At the ML-r2SCAN+rVV10 shifted to the HSE06 gap level, Na1 Pa1 Pt1 S3 in Cmcm shows a birefringence in the long-wavelength limit of 0.62.